Surrogate-model predictions

TlBiS₂ (0001) on hexagonal MoS₂ (0001) | surrogate r²SCAN+rVV10 | work of separation 0.24 J/m²
TiRe (100) on TiRu (110) | surrogate r²SCAN+rVV10 | work of separation 5.12 J/m²
hexagonal Co (101̄0) on Mg (0001) | surrogate r²SCAN+rVV10 | work of separation 2.78 J/m²
CaAg (001) on LaCuOSe (101) | surrogate r²SCAN+rVV10 (remark: this method failed a lab check: work of separation) | work of separation 1.22 J/m²
SrAg₅ (0001) on ZrIr₃ (111) | surrogate r²SCAN+rVV10 | work of separation 2.98 J/m²
Ag₃Sn (001) on RbO (011) | surrogate r²SCAN+rVV10 (remark: this method failed a lab check: work of separation) | work of separation 0.48 J/m²
P4/mbm Nb3B2(100) on Fm-3m NaBr(100) | surrogate r²SCAN+rVV10 (remark: this method failed a lab check: work of separation) | work of separation 0.7 J/m²
P21/m Ta2Se3(10-1) on Fm-3m RbBr(100) | surrogate r²SCAN+rVV10 (remark: this method failed a lab check: work of separation) | work of separation 0.3 J/m²
NbGa₃ (101) on Se (101̄0) | surrogate r²SCAN+rVV10 (remark: this method failed a lab check: work of separation) | work of separation 1.93 J/m²
RbI (100) on GeAsSe (001) | surrogate r²SCAN+rVV10 | work of separation 0.23 J/m²
CoGa₃ (001) on NdZn (111) | surrogate r²SCAN+rVV10 | work of separation 2.75 J/m²
TaIr₃ (100) on ZnGa₂O₄ (100) | surrogate r²SCAN+rVV10 (remark: this method failed a lab check: work of separation) | work of separation 3.12 J/m²
Pm-3m YMg(110) on Pnma Nb2C(201) | surrogate r²SCAN+rVV10 | work of separation 3.2 J/m²
LuIr₂ (111) on TiW (100) [bcc (100)] | surrogate r²SCAN+rVV10 | work of separation 5.06 J/m²
Ta (100) on NbAs (103) | surrogate r²SCAN+rVV10 | work of separation 3.63 J/m²
Nb₃Pt (110) on Ti (101̄0) | surrogate r²SCAN+rVV10 | work of separation 4.85 J/m²